# Surrogate-model predictions for known or invented materials (not calculations)

crystal; space group; theory; C44 [GPa]
rhombohedral CrZrSe₃; R3̄; ML-r²SCAN; 43
rhombohedral Ba₂Nb₃WO₁₂; R3̄m; ML-r2SCAN+U; 63
orthorhombic ScGeSi; Cmcm; ML-r²SCAN; 69
trigonal Zr₃TiAs₂La₂; P3m1; ML-r²SCAN; 51